* interface between Zr$_2$Si and InAlP$_2$(110): ML-r2SCAN with HSE06 band edges (remark: this method failed a lab check) E$_c$ − E$_F$ at the interface 0.93 eV